Estimates, from a fitted model

Columns: ML-estimated Debye temperature [K]; ML-estimated formation enthalpy [eV/at.]; ML-estimated bulk modulus [gigapascals]; ML-estimated highest phonon frequency [THz]
Fe$_3$Na$_4$Si$_2$As$_6$: 248 -0.40 39.6 13
Pd$_5$Ti: 316 -0.42 191 6.9
NbNi2B2: 558 -0.53 262 22
Zr$_5$Ge$_{2.89}$Ru$_{0.11}$: 362 -0.9 123 8.6
LaInCa (P-62m): 218 -0.51 39.3 5.1
SrK$_4$Ge$_6$P$_{13}$: 273 -0.41 28.5 14
PtTiC$_2$: 446 -0.31 245 29
Cu$_4$GaYb: 282 -0.28 111 8.2
CuH$_5$Ge$_6$Se: 264 0.04 32.4 46
HoB2Os3: 346 -0.37 272 19
NaPO$_2$: 392 -2.2 35.8 31
InTbF (#189): 234 -2.2 70 9.0
Au$_{0.4}$Pt$_{0.6}$Te$_2$: 188 -0.20 57 5.0
Sn$_4$GeAl$_6$ (#194): 278 -0.02 59 9.1
Cs$_5$P$_5$S$_{12}$: 136 -0.9 11.1 18
Zr$_2$Fe$_{0.9}$Co$_{0.1}$: 258 -0.20 108 6.9
Yb$_{0.1}$Lu$_{0.9}$: 161 -0.07 42.2 4.1
SnNi$_5$Ga$_4$Ba: 292 -0.44 93 7.9
ReB$_2$C: 725 -0.32 338 29
Ir$_3$Bi$_4$Eu: 155 -0.25 96 5.7
Pd$_2$SrGe (#225): 217 -0.73 75 6.2
Bi$_2$Na: 123 -0.24 32.7 3.8
LuIn$_{0.98}$Mg$_{0.02}$Au$_2$: 173 -0.70 112 4.9
SnAg$_2$MgS$_2$Se$_2$: 198 -0.60 46.9 11